Machine-learning estimates, not calculations

* monoclinic ZrO2 (P21/c), Sr on Zr's site next to Ta on Zr's site: ML-estimated HSE06 (remark: shallow levels aren't counted) position of the +2/+1 level above the VBM 0.43 eV